melt-quenched amorphous Si$_{25}$As$_5$Te$_{56}$Se$_{14}$ by ML-HSE06 (remark: a learned potential made the glass) → estimated electronic band gap ignoring tail states 1.80 eV
melt-quenched amorphous 96SrO·4TeO$_2$ by ML-r²SCAN+rVV10 (remark: a learned potential made the glass) → density 4.49 g/cc
BaF$_2$(111) (Fm$\bar{3}$m)/Ca$_2$Nb$_2$O$_7$(110) (Fd$\bar{3}$m) interface by ML-r²SCAN+rVV10 (remark: this method failed a lab check) → work of separation (WoS) 0.58 J m⁻²
interface of GaSb with CdS$_{1-x}$Te$_x$ (x = 0.25) (substrate: InP(001)) by ML-HSE06+SOC (remark: this method failed a lab check) → valence band lineup (GaSb measured from CdS$_{0.75}$Te$_{0.25}$) 1.47 eV
melt-quenched amorphous 68.4ZrO$_2$·31.6Nb$_2$O$_5$ by ML-r²SCAN+rVV10 (remark: a learned potential made the glass) → Young's modulus E 105 GPa
amorphous Al$_2$O$_3$/TiTc interface by ML-r²SCAN (remark: a learned potential made the glass) → unrelaxed W$_{sep}$ 3.03 J m⁻²
ZnNa$_3$H$_5$ (I4/mcm) by ML-r²SCAN (remark: without LO-TO splitting) → highest phonon wavenumber at q = 0 (without LO–TO splitting) 1674 cm-1
amorphous Si60La32Al8 oxide by ML-r²SCAN with HSE06's shift (remark: a learned potential made the glass; this method failed a lab check) → estimated Tauc band gap 6.53 eV
KMg4Be3Al2P7 (P-1) by ML-HSE06+D3 → estimated energy band gap 1.93 eV
interface of AlAs with Al$_{0.4375}$Ga$_{0.5625}$As$_{0.9375}$Sb$_{0.0625}$ (substrate: InP(001)) by ML-HSE06+SOC (remark: this method failed a lab check) → conduction band lineup (Al$_{0.4375}$Ga$_{0.5625}$As$_{0.9375}$Sb$_{0.0625}$ measured from AlAs) 0.02 eV
SnNbSc$_3$Ge$_7$ (C2), (11$\bar{2}$) face by ML-r²SCAN → surface energy σ 1.05 J m⁻²
H in Cu at 800 K by ML-r²SCAN → free energy change per solute atom on segregation from the bulk to grain boundaries -0.20 eV
Tl3PaS4 (Cmmm) by ML-r²SCAN+rVV10 → estimated energy band gap 0.79 eV
InNb$_8$Na (Pmma), (011) face by ML-r²SCAN → surface energy σ 1.59 J m⁻²
CdSe(000$\bar{1}$)/Ni$_4$B$_3$ interface by ML-r²SCAN → interface energy 1.40 J m⁻²
interface of LaInO$_3$ with CaTiO$_3$ (substrate: NdGaO$_3$(001)) by an ML model of a dielectric-dependent hybrid+SOC (remark: this method failed a lab check) → conduction band lineup (CaTiO$_3$ measured from LaInO$_3$) -1.45 eV